Within ML-r2SCAN+rVV10 shifted to the HSE06 gap, PbLuAuS3 in Cmcm is found to have a photon energy at which the direct absorption coefficient reaches 10 μm⁻¹ of 2.83 eV.
Within ML-r2SCAN shifted to the HSE06 gap + spin-orbit coupling, CsTl2Br3 in Immm is found to have a photon energy at which the direct absorption coefficient reaches 10 μm⁻¹ of 3.72 eV.
Within ML-r2SCAN shifted to the HSE06 gap, ordered Na2.5K0.5P in P6_3/mmc, no. 194 is found to have a photon energy at which the direct absorption coefficient reaches 10 μm⁻¹ of 2.29 eV.
Nd2Ti3O8I2 in Pbcn was studied in ML-r2SCAN shifted to the HSE06 gap, where its photon energy at which the direct absorption coefficient reaches 10 μm⁻¹ equals 3.62 eV.
Within ML-r2SCAN shifted to the HSE06 gap, Y3Al5O12 in Ia-3d, no. 230 is found to have a photon energy at which the direct absorption coefficient reaches 10 μm⁻¹ of 7.28 eV.
SbP2F5 in Immm, no. 71 was studied in ML-r2SCAN+rVV10 shifted to the HSE06 gap, where its photon energy at which the direct absorption coefficient reaches 10 μm⁻¹ equals 4.29 eV.
K9In2AuS8 in C2/m, no. 12 was studied in ML-r2SCAN+rVV10 shifted to the HSE06 gap, where its photon energy at which the direct absorption coefficient reaches 10 μm⁻¹ equals 3.98 eV.
KMgBO3 in C2/m, no. 12 was studied in ML-r2SCAN shifted to the HSE06 gap, where its photon energy at which the direct absorption coefficient reaches 10 μm⁻¹ equals 7.90 eV.
Hf2CoAlBi2 in Pm, no. 6 was studied in ML-r2SCAN shifted to the HSE06 gap + spin-orbit coupling, where its photon energy at which the direct absorption coefficient reaches 10 μm⁻¹ equals 1.41 eV.
Within ML-r2SCAN shifted to the HSE06 gap, PoAgO(SbO4) in C2/c, no. 15 is found to have a photon energy at which the direct absorption coefficient reaches 10 μm⁻¹ of 3.34 eV.
BaSnS2 in P2_1/c, no. 14 was studied in ML-r2SCAN shifted to the HSE06 gap + spin-orbit coupling, where its photon energy at which the direct absorption coefficient reaches 10 μm⁻¹ equals 2.67 eV.
Within ML-r2SCAN+rVV10 shifted to the HSE06 gap, ScPTe in Pbcn, no. 60 is found to have a photon energy at which the direct absorption coefficient reaches 10 μm⁻¹ of 1.43 eV.
MgHg2S3 in P-1, no. 2 was studied in ML-r2SCAN+rVV10 shifted to the HSE06 gap, where its photon energy at which the direct absorption coefficient reaches 10 μm⁻¹ equals 2.91 eV.
Within ML-r2SCAN+rVV10 shifted to the HSE06 gap, C13H9ClTl2N4 in P-1 is found to have a photon energy at which the direct absorption coefficient reaches 10 μm⁻¹ of 3.77 eV.
Within ML-r2SCAN+rVV10 shifted to the HSE06 gap, Tl6AuI2Cl3 in C2/m is found to have a photon energy at which the direct absorption coefficient reaches 10 μm⁻¹ of 2.78 eV.
Ra2MgF6 in I4/mmm, no. 139 was studied in ML-r2SCAN shifted to the HSE06 gap, where its photon energy at which the direct absorption coefficient reaches 10 μm⁻¹ equals 9.63 eV.
CsRbNaScI6 in P1, no. 1 was studied in ML-r2SCAN+rVV10 shifted to the HSE06 gap, where its photon energy at which the direct absorption coefficient reaches 10 μm⁻¹ equals 3.76 eV.
Within ML-r2SCAN+rVV10 shifted to the HSE06 gap, CaAl4O7 in C2/c is found to have a photon energy at which the direct absorption coefficient reaches 10 μm⁻¹ of 7.55 eV.
Sr2CaMoN4 in Pmn2_1, no. 31 was studied in ML-r2SCAN shifted to the HSE06 gap, where its photon energy at which the direct absorption coefficient reaches 10 μm⁻¹ equals 3.70 eV.
Ba5Fe6O14 in Cmc2_1, no. 36 was studied in ML-r2SCAN shifted to the HSE06 gap, where its photon energy at which the direct absorption coefficient reaches 10 μm⁻¹ equals 4.41 eV.
ordered Rb0.25Cs0.5Na0.25I in P2/m, no. 10 was studied in ML-r2SCAN+rVV10 shifted to the HSE06 gap, where its photon energy at which the direct absorption coefficient reaches 10 μm⁻¹ equals 5.47 eV.
Na2Pt(BO3)2 in R-3, no. 148 was studied in ML-r2SCAN shifted to the HSE06 gap, where its photon energy at which the direct absorption coefficient reaches 10 μm⁻¹ equals 4.35 eV.
Within ML-r2SCAN shifted to the HSE06 gap, pyrochlore Y2Ru2O7 is found to have a photon energy at which the direct absorption coefficient reaches 10 μm⁻¹ of 2.13 eV.
Within ML-r2SCAN shifted to the HSE06 gap, Cs2Nb2V2CdBr2O11 in P21 is found to have a photon energy at which the direct absorption coefficient reaches 10 μm⁻¹ of 4.29 eV.